Estimates, from a fitted model

For each compound: ML-estimated fundamental gap [electron-volts]; ML-estimated total thermal conductivity [W/mK]
TaB0.94Ca0.06O4 = 4.87, 10
Mg0.98Al0.02O = 7.84, 32
F2 = 6.13, 2.3
K3MoO4F = 4.66, 1.4
Co0.3Hg1.7C2S3I4 = 2.12, 0.74
Ta3Br8 = 0.72, 1.4
Ga2NF3 = 4.64, 6.1
Ti2ZnAs2Au4O16 = 2.44, 2.7